CsLiO4Sc2 in Cmcm by ML-HSE06 => predicted band gap 4.84 eV
Y5Ga4Ge in P4/mmm by ML-r2SCAN => predicted band gap 0.00 eV
TiZn3/cadmium telluride (110) by ML-r2SCAN => interface energy 0.66 J/m²
CdF8O2V2 in P-1 by ML-r²SCAN+rVV10 and HSE06 => electronic permittivity 2.56
NiCo2IrSe8 in P2/m by ML-HSE06 => predicted band gap 0.00 eV
gallium antimonide (110) on tantalum oxynitride (111) by ML-r²SCAN+rVV10 with HSE06 band edges => valence offset (film less substrate) 2.57 eV
BiSb3Sc4 in R-3m, (10-11) slab by ML-r2SCAN => adsorption energy of F by r2SCAN -2.26 eV
AsS4Tl3 in P-1 by ML-r²SCAN and r²SCAN+rVV10 => electronic permittivity 7.19
BaYCuSeS2 in Cc by ML-r²SCAN and r²SCAN+rVV10 => static dielectric constant 14.2
Au4Ca3La in P4/mmm by ML-r2SCAN => plasma frequency 5.28 eV
a-SiMgTiON (23.4 at.% Si, 12.7 at.% Mg, 4.9 at.% Ti, 38.3 at.% O and 20.6 at.% N) by an ML model of a learned potential => density 2.85 g/cm³
Cu2Li2O3 in Ama2 by ML-r2SCAN => formation energy -1.30 eV/atom
Ag2GeMgS4 in I-42m, (110) slab, from the bulk band edges by ML-HSE06 => ionization energy 6.69 eV
NaHoS2(10-14) on monoclinic gallium oxide (100) by ML-r²SCAN+rVV10 with HSE06 band edges (remark: 4f levels left out) => valence offset (film less substrate) 2.21 eV
amorphous Ta44La39Al10Sr7 oxide by ML-r2SCAN (remark: a learned potential made the glass) => predicted gap with tail states 4.07 eV
ZnS in F-43m, Zn migration by the vacancy mechanism, charge: 2, path: the easiest by ML-HSE06 on a learned potential's paths => migration barrier 1.24 eV
magnesium selenate in Cmcm, N at the O position by ML-HSE06 (remark: further charges may be stable) => transition level above valence band (+1/0) 1.73 eV
LaCuGe2 in Cmcm, (150) surface by ML-r2SCAN => work function 3.71 eV
GeKMgRbTe4 in P-1 by ML-r²SCAN+rVV10 => formation energy -0.83 eV/atom
PbMn2Cl6 in P-31m by ML-r²SCAN+U+rVV10 => predicted band gap 3.96 eV
hafnium diselenide in Fd-3m, (100) slab by ML-r²SCAN+rVV10 => ionization energy 5.69 eV
Mn4Tl3 in Pnma by ML-r2SCAN => formation energy 0.14 eV/atom
junction between Zn0.25Mg0.75S and zinc telluride (substrate: AlP0.6875Sb0.3125(001)) by ML-HSE06 + SOC (remark: this method failed a lab check) => hole barrier from the first layer into the second -2.34 eV
AgCo in P4/mmm, (101) slab by an ML model of the study of adsorption in HSE06 (starting from r²SCAN's structures) => adsorption energy of S by HSE06 -1.55 eV
AlHf2NaO6 in C2/c by ML-r2SCAN => mean electron effective mass 1.24 m_e
antiperovskite NTi3Tl, (111) slab by ML-r2SCAN => surface energy 1.79 J/m2
amorphous SiO2–HfO2 dielectric stack incorporating a layer of Pm–Gd–O with cation fractions of 75% Pm and 25% Gd by ML-r2SCAN (remark: a learned potential made the glass; this method failed a lab check; the HfO2 is largely crystalline) => threshold shift -0.532 V
In4Sn3O12(001) on InGaAs2(001) [zincblende (100)], coincidence cell 3 by ML-r²SCAN+rVV10 with HSE06 band edges => valence offset (film less substrate) -2.96 eV
Au3Br20I2In2Np3 in C2/m by ML-r²SCAN+rVV10 => mean electron effective mass 10.1 m_e
junction between In0.125Al0.0625Ga0.8125Sb and gallium antimonide (substrate: AlSb(001)) by ML-HSE06 + SOC (remark: this method failed a lab check) => hole barrier from the first layer into the second -0.04 eV
CdCsRbSn in Amm2 by ML-HSE06 => predicted band gap 0.55 eV
In3La4Rh2 in P-3m1 by ML-r2SCAN => plasma frequency 2.84 eV